Surrogate-model predictions

monoclinic Pd₅B₂(201) covered by tetragonal TaTe₄(100) by surrogate r2SCAN+rVV10 → work of separation 1.54 J/m²
cubic TaIr₃(110) covered by D03 LaMg₃(110) by surrogate r2SCAN+rVV10 → work of separation 4.03 J/m²
orthorhombic GaO₂H(100) covered by cubic ScNiBi(110) by surrogate r2SCAN+rVV10 → work of separation 0.66 J/m²
hexagonal Pd₂Ge(101̄0) covered by B35 CoSn(202̄1) by surrogate r2SCAN+rVV10 → work of separation 2.61 J/m²
cubic ZrB₁₂(100) covered by C15 PrPt₂(100) by surrogate r2SCAN+rVV10 → work of separation 3.84 J/m²
zircon-type HfSiO₄(110) covered by orthorhombic CrB(021) by surrogate r2SCAN+rVV10 (remark: this method failed a lab check: work of separation) → work of separation 2.04 J/m²
tetragonal Pb₂ZrTiO₆(100) [perovskite (110)] covered by tetragonal CuGaSe₂(110) by surrogate r2SCAN+rVV10 → work of separation 0.83 J/m²
trigonal SrMg₂Bi₂(101̄1) covered by orthorhombic Sr₃As₄(010) by surrogate r2SCAN+rVV10 → work of separation 0.61 J/m²
cuprite Cu₂O(110) covered by face-centered cubic Pt(100) by surrogate r2SCAN+rVV10 (remark: this method failed a lab check: work of separation) → work of separation 2.46 J/m²
Fm-3m Ir(110) on P-3m1 CaMg2As2(0001) by surrogate r2SCAN+rVV10 (remark: this method failed a lab check: work of separation) → work of separation 2.91 J/m²
Pb(111)/Al-terminated LiAlO₂(101) stack by surrogate r2SCAN+rVV10 (remark: this method failed a lab check: a work of adhesion's change between two substrates) → work of separation 0.59 J/m²
Im-3m Mo(110) on Fm-3m LiCl(100) by surrogate r2SCAN+rVV10 (remark: this method failed a lab check: work of separation) → work of separation 0.45 J/m²
α-Li₂O(111) covered by rhombohedral NiTiO₃(0001) by surrogate r2SCAN+rVV10 → work of separation 1.73 J/m²
B2 LiTl(110) covered by orthorhombic CoGe₂(201) by surrogate r2SCAN+rVV10 → work of separation 1.46 J/m²
trigonal CaZn₂As₂(0001) covered by hexagonal Zr(101̄0) by surrogate r2SCAN+rVV10 (remark: this method failed a lab check: work of separation) → work of separation 2.45 J/m²
rhombohedral SmSI(0001) covered by hexagonal Ti₂GaC(0001) by surrogate r2SCAN+rVV10 (remark: this method failed a lab check: work of separation) → work of separation 1.15 J/m²
Pnma GeSe(100) on R-3m MgAl2Se4(0001) by surrogate r2SCAN+rVV10 → work of separation 0.27 J/m²
orthorhombic CaCl₂(100) covered by rhombohedral Ba₂PCl(0001) by surrogate r2SCAN+rVV10 → work of separation 0.44 J/m²
I4/mmm TiAl3(001) on F-43m BeTe(110) by surrogate r2SCAN+rVV10 (remark: this method failed a lab check: work of separation) → work of separation 1.41 J/m²
cubic SrS(100) covered by rhombohedral RbDyO₂(101̄4) by surrogate r2SCAN+rVV10 → work of separation 0.47 J/m²
tetragonal Sn(110) covered by tetragonal Ti₄O₅(100) by surrogate r2SCAN+rVV10 → work of separation 1.69 J/m²
tetragonal Ba₂Nb₅O₉(001) covered by cubic CoSi(110) by surrogate r2SCAN+rVV10 → work of separation 1.55 J/m²
hexagonal BeO(101̄0) covered by tetragonal BaSe₃(100) by surrogate r2SCAN+rVV10 → work of separation 0.5 J/m²
tetragonal BiOI(001) covered by bcc Cs(110) by surrogate r2SCAN+rVV10 (remark: this method failed a lab check: work of separation) → work of separation 0.66 J/m²
cubic RbF(100) covered by cubic YB₆(110) by surrogate r2SCAN+rVV10 (remark: this method failed a lab check: work of separation) → work of separation 1 J/m²
orthorhombic NiGe(101) covered by orthorhombic YGe(010) by surrogate r2SCAN+rVV10 → work of separation 2.64 J/m²
Fm-3m Ag(111) on P63/mmc Co(10-10) by surrogate r2SCAN+rVV10 → work of separation 2.74 J/m²
SiO₂(100) (P4₁2₁2) covered by scheelite HfGeO₄(001) by surrogate r2SCAN+rVV10 → work of separation 2.3 J/m²
Cr(110) on Li2CO3(001) (zabuyelite structure) by surrogate r2SCAN+rVV10 (remark: this method failed a lab check: a work of adhesion's change between two substrates) → work of separation 0.44 J/m²
rhombohedral RbIO₃(112̄0) covered by orthorhombic Sc₂Se₃(001) by surrogate r2SCAN+rVV10 → work of separation 0.69 J/m²
orthorhombic Hf₃AlN(001) covered by hexagonal close-packed Os(0001) by surrogate r2SCAN+rVV10 → work of separation 4.83 J/m²
orthorhombic Ba₂ZnSb₂(010) covered by tetragonal LiOH(001) by surrogate r2SCAN+rVV10 → work of separation 0.55 J/m²